Estimates, from a fitted model

For each compound: ML-estimated Debye temperature [kelvins]; ML-estimated Vickers hardness [GPa]; ML-estimated formation enthalpy [eV atom⁻¹]
Pd3Ce2Si5 | 340, 7.8, -0.86
Mo3Ce5 | 150, 1.78, -0.04
LaCo2Ga2C | 350, 6.5, -0.43
Au13Eu (Fm-3c, no. 226) | 150, 1.98, -0.15
Rb0.95Co1.581Zn0.279Se2 | 190, 2.42, -0.69
Pt3PS | 200, 4.24, -0.41
Fe0.05Ni0.95 (Fm-3m) | 470, 1.34, -0.03
Na5CoCO2 | 330, 2.23, -0.93
Mg4ZrAs13 | 300, 4.21, -0.44
BaGe3F | 250, 3.99, -1.26
GaV4Te8 | 210, 2.80, -0.51
Fe3Se3O2 | 280, 3.47, -0.77
B6FeSb2 (P-62m, no. 189) | 550, 14.3, -0.03
LiPd2Ge0.5Si0.5 | 260, 3.67, -0.65
CuCeSi2 | 380, 6.4, -0.65
Na3GaNb2 | 220, 1.55, 0.04